Estimated by a model fitted to DFT

| Formula | System | Theory | Remark | +4/+2 transition level relative to the CBM (downward) [eV] |
|---|---|---|---|---|
| ferroelectric orthorhombic HfO2 | nearest-neighbour pair of a single Mg atom replacing Hf and S on the O sublattice | estimated HSE06 | shallow levels aren't counted | 4.48 |